Estimates for ideal, clean interfaces

| Formula | Functional | Remark | Work of separation [J/m2] |
|---|---|---|---|
| Pd₇Se₂ (001) (P2₁/c) covered by TaRu (110) (P4/mmm) | ML-predicted r2SCAN+rVV10 | - | 4.01 |
| Mo (110)–CdF₂ (111) interface | ML-predicted r2SCAN+rVV10 | this method failed a lab check: a work of adhesion's change between two substrates | 1.36 |
| Re(0001) on CaWO4(001) (scheelite structure) | ML-predicted r2SCAN+rVV10 | this method failed a lab check: a work of adhesion's change between two substrates | 0.94 |
| La (001)–RuB₂ (210) interface | ML-predicted r2SCAN+rVV10 | this method has passed no lab check, and failed one on pairs that react | 3.07 |
| P-62m Pd2Si(0001) on P63/mmc Zr(10-11) | ML-predicted r2SCAN+rVV10 | - | 3.93 |
| P-3m1 Ag2F(10-10) on Pbam PbZrO3(001) | ML-predicted r2SCAN+rVV10 | this method failed a lab check: work of separation | 1.39 |
| NiO (100) (Fm3̄m) covered by AgIn₅Se₈ (001) (P4̄2m) | ML-predicted r2SCAN+rVV10 | - | 0.77 |
| C2/c Cu6Sn5(100) on P-62m Pt2Ge(10-10) | ML-predicted r2SCAN+rVV10 | - | 2.54 |
| CoAl (110)–LaGaO₃ (120) interface | ML-predicted r2SCAN+rVV10 | this method failed a lab check: a work of adhesion's change between two substrates | 1.35 |
| InBi (001) (P4/nmm) covered by NbSe₂ (0001) (P6₃/mmc) | ML-predicted r2SCAN+rVV10 | - | 0.41 |
| WO₃ (001) (P4/nmm) covered by ScB₂ (0001) (P6/mmm) | ML-predicted r2SCAN+rVV10 | this method failed a lab check: work of separation | 3.3 |
| SrCaSn (100) (Pnma) covered by NaHF₂ (011̄2) (R3̄m) | ML-predicted r2SCAN+rVV10 | - | 0.68 |
| Al₄CO₄ (010) (Cmc2₁) covered by WC (101̄0) (P6̄m2) | ML-predicted r2SCAN+rVV10 | this method failed a lab check: work of separation | 1.48 |
| Ti₂C (110) (Fd3̄m) covered by FeRh (100) (Pm3̄m) | ML-predicted r2SCAN+rVV10 | - | 4.51 |
| MgTe (112̄0) (P6₃mc) covered by NaMgF₃ (101) (Pnma) | ML-predicted r2SCAN+rVV10 | - | 0.69 |
| C2/m TaSb2(10-1) on Fm-3m Yb(100) | ML-predicted r2SCAN+rVV10 | - | 2.08 |
| R-3m KErS2(0001) on I41/amd ScPO4(100) | ML-predicted r2SCAN+rVV10 | - | 0.34 |
| Co₂MnAl (100) (Fm3̄m) covered by Ru₅Si₃ (010) (Pbam) | ML-predicted r2SCAN+rVV10 | - | 4.45 |
| SrSiO₃ (111̄) (C2/c) covered by LaZn (110) (Pm3̄m) | ML-predicted r2SCAN+rVV10 | this method failed a lab check: work of separation | 1.07 |
| HfO₂ (001) (P4₂/nmc) covered by Cu₃VSe₄ (100) (P4̄3m) | ML-predicted r2SCAN+rVV10 | - | 0.68 |
| AlAsO₄ (0001) (P3₁21) covered by Si₂N₂O (010) (Cmc2₁) | ML-predicted r2SCAN+rVV10 | - | 2.24 |
| TaON (100) (P2₁/c) covered by IrF₃ (011̄2) (R3̄c) | ML-predicted r2SCAN+rVV10 | - | 2.17 |
| I-4 ZnIn2Te4(100) on P-4m2 InGaSb2(001) [zincblende (100)] | ML-predicted r2SCAN+rVV10 | - | 0.75 |
| ZnAl₂Te₄ (100) (I4̄) covered by FeAs₂ (101) (Pnnm) | ML-predicted r2SCAN+rVV10 | - | 0.61 |
| TiCoSb (110) (F4̄3m) covered by Mo₃Te₄ (011̄2) (R3̄) | ML-predicted r2SCAN+rVV10 | this method failed a lab check: work of separation | 1.29 |
| CsGeI₃ (112̄0) (R3m) covered by Pb₂OClF (010) (Cmme) | ML-predicted r2SCAN+rVV10 | - | 0.25 |
| Lu₂Si₂O₇ (110) (C2/m) covered by TiRe (100) (Pm3̄m) | ML-predicted r2SCAN+rVV10 | this method failed a lab check: work of separation | 1.48 |
| Na (110)–HfC (110) interface | ML-predicted r2SCAN+rVV10 | this method has passed no lab check, and failed one on pairs that react | 1.63 |
| Pb (111)–Al-terminated Ti₃AlC₂ (0001) interface | ML-predicted r2SCAN+rVV10 | this method has passed no lab check, and failed one on pairs that react | 1.32 |
| Rb₂P₃ (111) (Fmmm) covered by Sr₄P₂O (110) (I4/mmm) | ML-predicted r2SCAN+rVV10 | - | 0.54 |
| TiTe₂ (0001) (P3̄m1) covered by Sc₂C (011̄1) (P3̄m1) | ML-predicted r2SCAN+rVV10 | - | 1.32 |
| MoN (101̄0) (P6₃mc) covered by NbIr (110) (P4/mmm) | ML-predicted r2SCAN+rVV10 | - | 4.97 |